Estimates, from a fitted model

# ML-estimated lattice constant [nm]; ML-estimated bulk modulus [GPa]; ML-estimated formation enthalpy [eV per atom]; ML-estimated characteristic Debye temperature [K]; ML-estimated point of fusion [K]
Rb3TmSi2O7 (#193): 0.862, 73, -3.0, 363, 1649
SnZnBr6 (R-3): 0.721, 15.3, -0.9, 147, 560
NiCdC4(OP)4 (I-4): 1.069, 25.8, -0.50, 246, 777
Sr4NbIr3O12 (#166): 0.5598, 158, -2.2, 341, 1833
LuScCd6 (#221): 0.6169, 69, -0.28, 218, 1179
Ge2NdCu2 (I4/mmm): 0.4127, 97, -0.56, 345, 1562
Sr8Sb4H2O (#139): 0.4948, 38.6, -1.3, 231, 1511
BeOsAs (#129): 0.3392, 197, -0.23, 419, 1780